- (1 0 0) B₂P₂O₇F₂ surface (P1): ML-r2SCAN ionisation energy 9.41 eV
- In₂AlAsTe₃ (Cm): ML-r2SCAN+rVV10 average electron effective mass 0.145 m₀
- Er₄Bi₃ (I4̄3d): ML-r2SCAN, quasi-harmonic to first order r²SCAN orientation-averaged coefficient of linear thermal expansion at 300 K 14.1 ×10⁻⁶ K⁻¹
- TiIrGa (P6̄2m): ML-r2SCAN modulus of rigidity 90 GPa
- ordered BeSnAs₁.₅P₀.₅ (C2), Sn-site In, in the growth that favours it most: ML-r2SCAN with HSE06 band edges (remark: further charges may be stable) midgap formation energy 0.10 eV
- TiMoSe (P1̄): ML-PBEsol ΔEf -0.66 eV/atom
- (101̄0) La₃AlTiTe₇ surface (P6₃): ML-r2SCAN specific surface energy 0.43 J/m^2
- zircon dysprosium orthovanadate, vanadium-site Hf, in the growth that favours it most: ML-r2SCAN with HSE06 band edges (remark: further charges may be stable) midgap formation energy 2.20 eV
- a-S₁₄Se₈Si₉Te₆₉: ML-r2SCAN+rVV10 (remark: a learned potential made the glass) density (d) 4.92 g/cc
- ordered K₃As₀.₅P₀.₅ (P6̄m2): ML-HSE06 estimated band gap 0.70 eV
- WSe₂(0001) [P6₃/mmc] on a CsICl₂(123̄2) [R3̄m] substrate: ML-r2SCAN+rVV10 with HSE06 band edges Ev(WSe₂) - Ev(CsICl₂) 1.63 eV
- YBi₃Cr₄O₁₂ (Pm): ML-r2SCAN+U hole mass 2.70 m₀
- Li2LaBiTe (R-3m), (21-31) surface, from the bulk band edges: ML-r2SCAN ionisation energy 4.00 eV
- Mg0.0625Cd0.0625Zn0.875O/GaN on ZnO(0001): ML-HSE06 + SOC (remark: this method failed a lab check) Ec(GaN) - Ec(Mg₀.₀₆₂₅Cd₀.₀₆₂₅Zn₀.₈₇₅O) 0.37 eV
- (1 0 1) Cu₆TaO₈ surface (I422): ML-r2SCAN specific surface energy 0.58 J/m^2
- interface between Rh₂Si and H-terminated diamond(100): ML-r2SCAN interface energy per unit area 1.93 J/m^2
- Tl₂HfSe₃ (P2₁/m), Hf-site Zr: ML-r2SCAN+rVV10 with HSE06 band edges (remark: further charges may be stable) (0/+) charge transition level above the VBM 0.01 eV
- Ba₀.₅Pb₀.₅Sn₀.₅Ti₀.₅O₃/Ba₀.₅Sr₀.₅Sn₀.₅Ti₀.₅O₃ heterostructure, pseudomorphic on KTaO₃(001): an ML model of a dielectric-dependent hybrid + SOC (remark: this method failed a lab check) Ev(Ba₀.₅Pb₀.₅Sn₀.₅Ti₀.₅O₃) - Ev(Ba₀.₅Sr₀.₅Sn₀.₅Ti₀.₅O₃) 0.69 eV
- bilayer Ti₂PSe₂: ML-r2SCAN+rVV10 (remark: this method failed a lab check) W_sep 0.374 J/m^2
- film of TaSi₂(0001) [P6₄22] on MoO₃(100) [Pnma]: ML-r2SCAN+rVV10 (remark: this method failed a lab check) ideal work of separation 1.73 J/m^2
- amorphous Si29As10Ga61: ML-r2SCAN+D3 (remark: a learned potential made the glass) per-atom formation energy -0.45 eV/atom
- a-As₁₁Ga₁₁S₇₈: ML-r2SCAN+D3 (remark: a learned potential made the glass) per-atom formation energy -0.12 eV/atom
- Pd₇Ge (P4̄m2): ML-r2SCAN (remark: without LO-TO splitting) highest Γ-point phonon frequency 230 1/cm
- BaMg₂As₂ (P3̄m1), Mg-site In: ML-HSE06 (remark: further charges may be stable) (0/+) charge transition level above the VBM 1.64 eV
- Tl2Re3Se6 (C2/c): ML-r2SCAN estimated band gap 1.22 eV
- amorphous Ge14Te71Se15: ML-r2SCAN+D3 (remark: a learned potential made the glass) estimated energy gap excluding band tails 1.01 eV
- C₄H₇N₅O (P1̄): ML-r2SCAN+U modulus of rigidity 8.6 GPa
- Ba2La2SO2 (I-4m2), (114) surface: ML-r2SCAN+rVV10 work function φ 2.40 eV
- Bi2CuO6 (P42/mnm): ML-r2SCAN estimated band gap 0.00 eV
- La4Mn3VC6 (P-3m1), (0001) surface: ML-r2SCAN specific surface energy 1.00 J/m^2
- 1L-MoSSe (Se side down) on a HfN(100) electrode: ML-r2SCAN+rVV10 with HSE06 band edges (remark: this method failed a lab check) electron injection barrier 0.40 eV
- Sc7Ti7SnN10 (R3): ML-r2SCAN plasma energy ħω_p 2.45 eV